Values estimated by a neural network for real and hypothetical materials

Task: estimate the ML-r2SCAN+rVV10 result for amorphous aluminum calcium strontium oxide (Al₀.₆₃Ca₀.₂₆Sr₀.₁₁O₁.₃₁₅) (remark: a learned potential made the glass).
Answer: density 3.15 g/cm³